Estimates for ideal, clean interfaces

ML-predicted r2SCAN+rVV10 predicts that a ThIr5(10-10) [P6/mmm]/ZrSe2(0001) [P-3m1] stack (remark: this method failed a lab check: work of separation) has an ideal work of separation of 1.93 J m-2. ML-predicted r2SCAN+rVV10 gives a CuAu3(110) [Pm-3m]/ZrOS(110) [P2_13] stack (remark: this method failed a lab check: work of separation) an ideal work of separation of 1.28 J m-2.